Values estimated by a neural network for real and hypothetical materials

We ran ML-r²SCAN on CaMgCr2O8 (space group I41/amd) and found that its conduction-band effective mass is 2.02 m_0.
When LiSrCuO2 (space group P-1) is calculated with ML-r²SCAN, the conduction-band effective mass is 0.96 m_0.
When CaLuIO6 (space group P-31c) is calculated with ML-r²SCAN, the conduction-band effective mass is 0.71 m_0.
We ran ML-r2SCAN+rVV10 on C14H10LiN5O3S2 (space group P2/c) and found that its conduction-band effective mass is 6.1 m_0.
When Ra2NdNbO6 (radium neodymium niobium oxide) (space group Fm-3m) is calculated with ML-r²SCAN, the conduction-band effective mass is 0.72 m_0.
When C8H6Cl2O2 (space group P-1) is calculated with ML-r2SCAN+rVV10, the conduction-band effective mass is 4.6 m_0.
We ran ML-r²SCAN on AgGeYO4 (space group I-4) and found that its conduction-band effective mass is 0.45 m_0.
When Sr2H31C15IO21 (space group Pca21) is calculated with ML-r2SCAN+rVV10, the conduction-band effective mass is 9.7 m_0.
When RbGaSeS (space group I212121) is calculated with ML-r2SCAN+rVV10, the conduction-band effective mass is 0.31 m_0.
We ran ML-r2SCAN+rVV10 on Cs6Ac2Ir4S9O3 (space group P-6) and found that its conduction-band effective mass is 2.20 m_0.
We ran ML-r²SCAN on La2GeSO8 (space group I-4) and found that its conduction-band effective mass is 2.9 m_0.
When HfSiTe4 (space group Cmc21) is calculated with ML-r2SCAN, over all directions, the conduction-band effective mass is 0.45 m_0.